According to ML-r²SCAN, IrRh2Nb3 (space group P4/mmm) has a bulk modulus of 251 GPa. At the ML-r2SCAN+rVV10 level, HfBaTe3 (space group Pnma) shows a bulk modulus of 40.3 GPa. According to ML-r²SCAN, AlBe2O2N (space group R3m) has a bulk modulus of 239 GPa. At the ML-r²SCAN level, NbTaSn2Se4 (space group Cmmm) shows a bulk modulus of 66 GPa. At the ML-r²SCAN level, SnY2SrTe2 (space group P-3m1) shows a bulk modulus of 47.4 GPa. At the ML-r²SCAN level, Au4RhTiSc6Zr (space group Amm2) shows a bulk modulus of 107 GPa. According to ML-r²SCAN, ordered Hf0.5Zr0.5Cr2 (space group F-43m) has a bulk modulus of 101 GPa. At the ML-r²SCAN level, Co3Ga5ZnMgBa8 (space group C2/m) shows a bulk modulus of 21.4 GPa. According to ML-r²SCAN, In8CoY2 (space group P4/mmm) has a bulk modulus of 67 GPa. At the ML-r2SCAN+rVV10 level, Ni6ZnAl8 (space group R-3) shows a bulk modulus of 149 GPa. At the ML-r²SCAN level, ZrCS2O2 (space group P2_12_12) shows a bulk modulus of 28.9 GPa. According to ML-r²SCAN, AuZn2F5 (space group Cmcm) has a bulk modulus of 78 GPa.